# Surrogate-model predictions for known or invented materials

With ML-r²SCAN+U and HSE06, we obtain for monoclinic Ti5Mn3Li4O16 in P2_1 an optical anisotropy Δn of 0.234.